# Surrogate-model predictions for known or invented materials (not simulated directly)

Q: What does ML-DFT (r2SCAN) give for Hf0.84B0.08P0.08 metallic glass (remark: a learned potential made the glass; the modulus is about 15% above a fully relaxed glass's)?
A: The elastic modulus is 109 GPa.

Q: What does ML-r2SCAN+rVV10 give for a-W0.36H0.64 (mass density 1.759 g cm⁻³) (remark: a learned potential made the glass)?
A: The elastic modulus is 113 GPa.

Q: What does ML-r2SCAN+rVV10 give for amorphous Zr49Nb38La13 oxide (remark: a learned potential made the glass)?
A: The elastic modulus is 105 GPa.

Task: estimate the ML-r2SCAN+rVV10 result for amorphous silicon strontium oxynitride (Sr/(Si+Sr) = 0.27, N/(N+O) = 0.56) (remark: a learned potential made the glass).
Answer: elastic modulus 114 GPa